Properties predicted by machine learning for real and hypothetical materials (not calculations)

With ML-r²SCAN, we obtain for CoHfMn in P4/nmm a volume per atom of 15 Å³ per atom. Calculations on C22H40N10O8 in P-1 with ML-r2SCAN+rVV10 yield an energy of the next conduction band above the lowest one of 0.1 eV. With ML-r²SCAN, we obtain for MgRhSc in P63/mmc an interband ε2 at 1.5 eV of 21. Calculations on Ag10P2SbY in R3m with ML-r2SCAN+rVV10 yield a volume-normalised absorption cross-section of a small spherical particle in water over 700–1350 nm of 4.6 μm²/μm³. With ML-r²SCAN, we obtain for InMg22Y6 in Fm-3m a magnetic moment of 0.00 μB/atom. Calculations on RaGaAs in C2/m with ML-r2SCAN+rVV10 yield a product of bulk resistivity and mean free path (ρ0λ) along the optimal axis of 74 ×10⁻¹⁶ Ω m². With ML-r²SCAN, we obtain for Fe4Ru8In in I4/mmm an opaque-surface solar absorptance α_sol of 29 %. With ML-r²SCAN, we obtain for As2PrRh2 in I4/mmm a single-crystal elastic constant C44 of 54 GPa.